ML-r2SCAN meta-GGA predicts that tetragonal Ag2TiGe [P4/mmm, #123] has an ε2^inter(1 eV) of 31.7.
ML-r2SCAN meta-GGA predicts that orthorhombic Ba4La2Zn9Pd3 [Fmmm, #69] has an imaginary part of the relative permittivity at 633 nm of 11.1.